Approximate values from a learned model for known or invented materials (not simulated directly).

Calculations on the (111) surface of RhAu2Zn3 [P4/mmm] with ML-DFT-r2SCAN yield an E_surf of 1.3 J/m2.
With ML-DFT-r2SCAN, we obtain for Cu2ZrYAs3(11-20) surface [R3m] an E_surf of 1.0 J/m2.
With ML-DFT-r2SCAN, we obtain for RhMg3Ge(010) surface [Cmcm] an E_surf of 0.9 J/m2.
Calculations on SnZrCsSe4(001) surface [I4/mmm] with ML-r2SCAN+rVV10 yield an E_surf of 0.2 J/m2.
With ML-r2SCAN+rVV10, we obtain for Zr4AsP2(021) surface [Cmcm] an E_surf of 1.8 J/m2.
Calculations on Be2PdTi2(301) surface [P4/mbm] with ML-DFT-r2SCAN yield an E_surf of 2.5 J/m2.
Calculations on the (10-11) surface of Fe3CoSi4 [P-6m2] with ML-DFT-r2SCAN yield an E_surf of 2.0 J/m2.
Calculations on Cr2GdSbO6(230) surface [Pc] with ML-r2SCAN+rVV10 yield an E_surf of 1.4 J/m2.
With ML-DFT-r2SCAN, we obtain for Cd2MgHf3Cl18(0001) surface [R3] an E_surf of 0.0 J/m2.
Calculations on Mn10Rb2CsCl5(104) surface [Cmcm] with ML-r2SCAN+rVV10 yield an E_surf of 0.4 J/m2.
With ML-r2SCAN+rVV10, we obtain for the (001) surface of CuMnSb [I-4c2] an E_surf of 0.9 J/m2.
Calculations on Pa2AlMnO8(110) surface [C2/m] with ML-DFT-r2SCAN yield an E_surf of 1.0 J/m2.
With ML-DFT-r2SCAN, we obtain for FeSi6InB(2-15) surface [P1] an E_surf of 1.2 J/m2.
With ML-DFT-r2SCAN, we obtain for the (111) surface of CsCd13 [Fm-3c] an E_surf of 0.6 J/m2.
Calculations on In6MgBa(102) surface [P4/mmm] with ML-DFT-r2SCAN yield an E_surf of 0.5 J/m2.
With ML-r2SCAN+rVV10, we obtain for the (001) surface of Ca3Au2La3 [Cmcm] an E_surf of 0.8 J/m2.
Calculations on ZrRh(10-10) surface [P6_3/mmc] with ML-DFT-r2SCAN yield an E_surf of 1.7 J/m2.
Calculations on FeGd3O6(110) surface [Cmc2_1] with ML-DFT-r2SCAN yield an E_surf of 1.1 J/m2.
With ML-DFT-r2SCAN, we obtain for the (10-14) surface of Ba7ZnGa12O24Se2 [R3m] an E_surf of 1.0 J/m2.
With ML-DFT-r2SCAN, we obtain for ReTiSi(10-11) surface [P-62m] an E_surf of 2.9 J/m2.
With ML-DFT-r2SCAN, we obtain for Bi3O(11-20) surface [R-3c] an E_surf of 0.2 J/m2.
With ML-DFT-r2SCAN, we obtain for Zr3PbO7(011) surface [P-1] an E_surf of 0.8 J/m2.
Calculations on In2SrAs2(210) surface [P2/m] with ML-DFT-r2SCAN yield an E_surf of 0.5 J/m2.
With ML-r2SCAN+rVV10, we obtain for the (101) surface of Y2Si2O7 [P21/m] an E_surf of 1.4 J/m2.